Task: estimate the ML-r2SCAN+rVV10 result for tetragonal PbMg2SiAs4 (No. 82).
Answer: hole effective mass in the ab plane 0.54 mₑ

Task: estimate the ML-r2SCAN+U result for KNiFeF6 (P-31c).
Answer: hole effective mass in the ab plane 29.3 mₑ